Estimates for ideal, clean interfaces

Formula  Method  Remark  Work of separation [J/m²]
Pm-3m ScPd3(100) on C2/m Al2O3(100)  surrogate r²SCAN+rVV10  this method failed a lab check: work of separation  1.23
Pnma Co2Si(101) on F-43m InP(111)B  surrogate r²SCAN+rVV10  this method failed a lab check: work of separation  3.13
cubic NdTe (100) covered by cubic LaSe (100)  surrogate r²SCAN+rVV10  -  1.3
orthorhombic BaZnF$_{4}$ (010) covered by tetragonal BaTiO$_{3}$ (100)  surrogate r²SCAN+rVV10  -  1.03
C2/m CuAl(001) on Fm-3m NiO(100)  surrogate r²SCAN+rVV10  this method failed a lab check: work of separation  1.82
cubic LuN (100) covered by cubic ScNi$_{2}$ (110)  surrogate r²SCAN+rVV10  this method failed a lab check: work of separation  2.76
I-42d ZnCN2(100) on R-3m RbHoO2(0001)  surrogate r²SCAN+rVV10  -  0.54
cubic LaPd$_{3}$ (100) covered by cubic LaB$_{6}$ (111)  surrogate r²SCAN+rVV10  -  2.43
trigonal ThCu$_{2}$P$_{2}$ (0001) covered by tetragonal Ti$_{5}$Se$_{4}$ (110)  surrogate r²SCAN+rVV10  this method failed a lab check: work of separation  0.93
P42/mnm FeGa3(101) on Pnnm PtO2(010)  surrogate r²SCAN+rVV10  -  4.02
tetragonal NdOBr (001) covered by orthorhombic SiS$_{2}$ (010)  surrogate r²SCAN+rVV10  -  0.28
Pm-3m KMgF3(110) on Cmcm DyCl3(010)  surrogate r²SCAN+rVV10  -  0.22
Im-3m Na(100) on C2/c Li3TaO4(001)  surrogate r²SCAN+rVV10  this method failed a lab check: work of separation  0.55
C2/m Nb6C5(11-1) on Pnma PdSi(111)  surrogate r²SCAN+rVV10  -  3.14
monoclinic As$_{2}$Se$_{3}$ (010) covered by hexagonal BN (0001)  surrogate r²SCAN+rVV10  -  0.25
orthorhombic PdGe (011) covered by tetragonal Ta$_{2}$B (101)  surrogate r²SCAN+rVV10  -  3.66
tetragonal CdZnTe$_{2}$ (100) [zincblende (110)] covered by cubic Au (100)  surrogate r²SCAN+rVV10  this method failed a lab check: work of separation  1.08
cubic ThTe (110) covered by orthorhombic Cr$_{3}$C$_{2}$ (100)  surrogate r²SCAN+rVV10  -  3.46
rhombohedral Ti$_{5}$Al$_{2}$C$_{3}$ (0001) covered by hexagonal LaCu$_{2}$ (0001)  surrogate r²SCAN+rVV10  -  3.81
tetragonal TbAsO$_{4}$ (100) covered by trigonal La$_{2}$O$_{2}$S (0001)  surrogate r²SCAN+rVV10  -  1.03
rhombohedral KLaO$_{2}$ (10-14) covered by cubic HfPdSn (110)  surrogate r²SCAN+rVV10  -  1.26
SiC (110) [F-43m] covered by hexagonal Ti$_{3}$Al (10-10)  surrogate r²SCAN+rVV10  this method failed a lab check: work of separation  3.94
Na (110)/anti-CdI2-structured Ta$_{2}$C (01−12) interface  surrogate r²SCAN+rVV10  this method has passed no lab check, and failed one on pairs that react  1.36
cubic LaPt$_{2}$ (111) covered by tetragonal CoPt (100)  surrogate r²SCAN+rVV10  -  3.73